Estimates for ideal, clean interfaces

Q: What does ML-r²SCAN+rVV10 give for the Bi(0001)/Ag(110) interface?
A: The ideal work of separation is 1.06 J/m².